Machine-learning estimates, not calculations

| Crystal | Space group | Case | Theory | Result |
|---|---|---|---|---|
| alpha-Al2O3 | R-3c | Ca on Al's site next to Li on Al's site | estimated hybrid DFT (HSE06) | binding energy of the complex (energy released on pairing) for Ca_{Al}^{0} + Li_{Al}^{0} -> (Ca_{Al}-Li_{Al})^{0} 1.48 eV |
| monoclinic hafnia | P21/c | Lu-O pair (Lu_{Hf}–O_{i}) | surrogate hybrid DFT (HSE06) | binding energy of the complex (energy released on pairing) for Lu_{Hf}^{0} + O_{i}^{2+} -> (Lu_{Hf}-O_{i})^{2+} 0.68 eV |
| 4H-silicon carbide | - | N-Be pair (N_{C}–Be_{i}) | ML-hybrid DFT (HSE06) | binding energy of the complex (energy released on pairing) for Fermi level at the valence band maximum -1.11 eV |